Surrogate-model predictions for materials that may not exist

With ML-r²SCAN, we obtain for the TaRu/In2AsP (001) interface an interfacial energy γ of 0.4 J/m2.
Calculations on the Ni_Te + Te_Ni antisite pair in SnNi3VTe2S3 [P4/nmm, #129] (charge: 0) with ML-r²SCAN+rVV10 yield a formation energy of a pair of neighbouring anti-site defects of 3.0 eV.